Surrogate-model predictions

ML-predicted r2SCAN+rVV10 gives P63/mmc Ti3Al(10-10) on P-3m1 HfTe2(0001) a separation work of 1.63 J/m^2.
ML-predicted r2SCAN+rVV10 predicts that cubic CaF2(111) covered by tetragonal Nb4O5(201) (remark: this method failed a lab check: work of separation) has a separation work of 0.83 J/m^2.
ML-predicted r2SCAN+rVV10 gives cubic BP(111)B covered by orthorhombic Cu3Sn(100) (remark: this method failed a lab check: work of separation) a separation work of 1.78 J/m^2.
ML-predicted r2SCAN+rVV10 predicts that cubic NiMnSb(110) covered by tetragonal Sn(100) has a separation work of 1.51 J/m^2.
ML-predicted r2SCAN+rVV10 predicts that hexagonal AuSn(10-11) covered by monoclinic Ni5Ge3(100) has a separation work of 2.4 J/m^2.
ML-predicted r2SCAN+rVV10 predicts that Sn(100) on ZnF2(110) (rutile structure) (remark: this method failed a lab check: a work of adhesion's change between two substrates) has an ideal work of separation (W_sep) of 0.43 J/m^2.
ML-predicted r2SCAN+rVV10 predicts that Cmcm CaAg(010) on P21/c ZrO2(110) (remark: this method failed a lab check: work of separation) has a separation work of 1.14 J/m^2.
ML-predicted r2SCAN+rVV10 predicts that rhombohedral CuInO2(11-20) covered by chalcopyrite MgGeP2(001) has a separation work of 1.36 J/m^2.
ML-predicted r2SCAN+rVV10 gives cubic Ge(110) covered by InSe(0001) [P63/mmc] a separation work of 0.23 J/m^2.
ML-predicted r2SCAN+rVV10 gives face-centered cubic Rh(111) covered by fcc Cu(111) a separation work of 4.04 J/m^2.
ML-predicted r2SCAN+rVV10 gives cubic YN(100) covered by monoclinic Bi2O3(10-1) a separation work of 0.56 J/m^2.
ML-predicted r2SCAN+rVV10 predicts that cubic ThN(111) covered by tetragonal Sn(110) has a separation work of 2.42 J/m^2.
ML-predicted r2SCAN+rVV10 predicts that rhombohedral PdCoO2(01-12) covered by B2 TmTl(110) has a separation work of 3.04 J/m^2.
ML-predicted r2SCAN+rVV10 gives cubic TaN(100) covered by orthorhombic CaTi2O4(001) a separation work of 1.92 J/m^2.
ML-predicted r2SCAN+rVV10 gives P4/mcc NbTe4(111) on P-3m1 CaMg2Sb2(0001) (remark: this method failed a lab check: work of separation) a separation work of 0.68 J/m^2.
ML-predicted r2SCAN+rVV10 gives tetragonal Ta2Ni(110) covered by cubic NbO(100) a separation work of 4.46 J/m^2.
ML-predicted r2SCAN+rVV10 gives pyrite-type PdSb2(111) covered by face-centered cubic Pt(111) a separation work of 2.64 J/m^2.
ML-predicted r2SCAN+rVV10 predicts that orthorhombic ScAlN2(010) [wurtzite (10-10)] covered by rhombohedral RbLuSe2(10-11) has a separation work of 0.7 J/m^2.
ML-predicted r2SCAN+rVV10 predicts that Fm-3m Ir(111) on Pm-3m MgAu(111) has a separation work of 3.07 J/m^2.
ML-predicted r2SCAN+rVV10 predicts that cubic Fe4N(110) covered by hexagonal Ho(10-10) has a separation work of 3.46 J/m^2.
ML-predicted r2SCAN+rVV10 gives tetragonal MoSi2(110) covered by cubic LaMg(100) a separation work of 2.67 J/m^2.
ML-predicted r2SCAN+rVV10 predicts that δ-MoN-structured MoN(10−10) covered by Pt(111) (remark: this method has passed no lab check, and failed one on pairs that react) has an ideal work of separation (W_sep) of 2.66 J/m^2.
ML-predicted r2SCAN+rVV10 predicts that Im-3m K(100) on Fm-3m TbAs(100) has a separation work of 0.68 J/m^2.
ML-predicted r2SCAN+rVV10 gives Pm-3m YAg(100) on I41/amd WB(001) a separation work of 3.77 J/m^2.
ML-predicted r2SCAN+rVV10 gives tetragonal BiOF(001) covered by hexagonal CuS(0001) (remark: this method failed a lab check: work of separation) a separation work of 0.58 J/m^2.
ML-predicted r2SCAN+rVV10 predicts that P63/mmc BN(0001) on P3121 B2O3(01-11) has a separation work of 0.29 J/m^2.
ML-predicted r2SCAN+rVV10 predicts that thortveitite-structured Sc2Si2O7(110) covered by Tl(0001) (remark: this method failed a lab check: a work of adhesion's change between two substrates) has an ideal work of separation (W_sep) of 0.4 J/m^2.
ML-predicted r2SCAN+rVV10 gives cubic CaF2(111) covered by monoclinic GdNbO4(110) a separation work of 0.83 J/m^2.
ML-predicted r2SCAN+rVV10 predicts that rhombohedral Sb2Te3(0001) covered by cubic HfB12(100) (remark: this method failed a lab check: work of separation) has a separation work of 0.79 J/m^2.
ML-predicted r2SCAN+rVV10 predicts that I4/m Ga2Te5(100) on I41/a SrZnF4(112) has a separation work of 0.36 J/m^2.
ML-predicted r2SCAN+rVV10 gives cubic SrS(100) covered by cubic V3Sn(100) (remark: this method failed a lab check: work of separation) a separation work of 0.97 J/m^2.
ML-predicted r2SCAN+rVV10 predicts that tetragonal Ba2SnO4(001) covered by hexagonal close-packed Lu(0001) (remark: this method failed a lab check: work of separation) has a separation work of 1.5 J/m^2.